Neural-network predictions for known or invented materials (not simulated directly):

Compound, Symmetry, Functional, "ωp,min [eV]"
Sc₃TiRh₄, P4/mmm, ML-r²SCAN, 3.70
ZrPt₆Ga₅, Cmmm, ML-r²SCAN, 3.07
MgRuP, P6̄2m, ML-r²SCAN, 1.55
CaCuBi2, Cmcm, ML-r2SCAN+rVV10, 2.28
Ti4Ir2Pt5, P2/m, ML-r²SCAN, 2.35
V₂Ga₂Al₇, C2/m, ML-r²SCAN, 2.18
Sr₆Ge₈PdPt₇, Pma2, ML-r²SCAN, 1.86
Sc4InSnC2, P-6m2, ML-r²SCAN, 0.32